All results below come from a machine-learned surrogate that estimates what the named method would give; none is a calculation or measurement. Some random noise has been added.

Checked the ML-predicted HSE06 binding energy (separated minus paired, all defects neutral) for Ti at a site normally held by Al directly beside one Ru atom in an interstitial position in wurtzite AlN and got 0.6 eV.
Evaluating the segregation energy (energy change on moving the dopant from inside the semiconductor to its most stable interface site) for the N_Ge substitutional defect at the boundary between Ge(001) and a film of PtGe2 (remark: an idealized interface) with ML-predicted r2SCAN gives about -1.37 eV.
ML-predicted HSE06 puts the neutral-pair binding energy (positive when the pair is more stable than its separate neutral parts) for substitutional Bi on the W site and an interstitial Cu atom side by side in bulk 2H-WS2 at 1.3 eV.
Method: ML-predicted HSE06; property: pair binding energy (neutral charge states, negative if unbound); structure: the nearest-neighbour configuration of a vacancy and substitutional Mn on the Si site in silicon; value: about 2.2 eV.
The defect-pair binding energy (all species neutral, positive for attraction) for interstitial F paired with Bi occupying one Se site at nearest-neighbour distance in bulk 2H-WSe2, according to ML-predicted HSE06, is 0.7 eV.
For the Al_Si substitutional defect at the interface of Si(111) with an overlayer of Ni3Ge (Cu3Au type) (remark: an idealized interface), the segregation energy (minimum dopant energy over interface sites minus its energy within the semiconductor) at the ML-predicted r2SCAN level of theory is about -1.1 eV.
The table lists the ML-predicted r2SCAN interface segregation energy for interstitial Ag placed at the Ru-on-Si(110) interface (remark: an idealized interface) as -2.1 eV.
Here the minimum segregation energy (interface minus semiconductor interior, at the most favourable site) for the Ti interstitial at the interface between Sc5Si3 (Mn5Si3 type) and Si(111) (remark: an idealized interface) is given by ML-predicted r2SCAN as -1.9 eV.
With exchange and correlation described by ML-predicted HSE06, the neutral-pair binding energy for the 1NN complex of the N interstitial with Cl on a host lattice site in germanium is 1.9 eV.
System: SiGe (F-43m) containing the Mn interstitial and Li substituting for Si as nearest neighbours (remark: all defects neutral); functional: ML-predicted HSE06; defect-defect binding energy: about 2.2 eV.
